Estimates for ideal, clean interfaces

estimated r2SCAN+rVV10 run on hexagonal holmium(0001)/body-centered cubic vanadium(111) finished: work of separation = 3.4 J/m²
estimated r2SCAN+rVV10 run on tantalum nitride (10-10) [P-62m]/cubic beryllium selenide (110) (remark: this method failed a lab check: work of separation) finished: work of separation = 2.62 J/m²
estimated r2SCAN+rVV10 run on R32 Ni3S2(10-11) on Fddd TiGe2(111) finished: work of separation = 1.32 J/m²
estimated r2SCAN+rVV10 run on titanium disilicide (021) [Cmcm]/hexagonal titanium(10-10) finished: work of separation = 4.09 J/m²